According to ML-r²SCAN+rVV10, TaK3Te2Se2 in Pnma has an incompressibility of 16.9 GPa.
At the ML-r2SCAN meta-GGA level, amorphous La60Se40 oxynitride with 5% N (remark: a learned potential made the glass) shows a per-atom formation energy of -2.69 eV per atom.
According to ML-HSE06 with spin–orbit coupling, the InP/Al0.5Ga0.5As heterojunction, coherently strained to (001)-oriented InP (remark: this method failed a lab check) has a ΔEv (InP relative to Al0.5Ga0.5As) of -0.34 eV.
At the ML-r²SCAN+U level, CoMoO3(SeO3)·H2O in P-1 shows a hole effective mass of 8.4 m0.
According to ML-r2SCAN meta-GGA, the GaP (001)/PdH interface has an interface energy E_int of 0.08 J m-2.
According to ML-r²SCAN+rVV10, the BiOSe (010) surface in Cmce has a VBM depth below vacuum of 4.94 eV.
According to ML-r2SCAN meta-GGA, the (210) surface of ErRhGa in Pnma has a r²SCAN ΔE_ads(O) of -1.58 eV.
At the ML-DD-RSH-CAM level, the point defect Si(Ga) in AlGa7As8 in F-43m (remark: further charges may be stable) shows a charge-state transition level (0/+1) referenced to the VBM of 1.63 eV.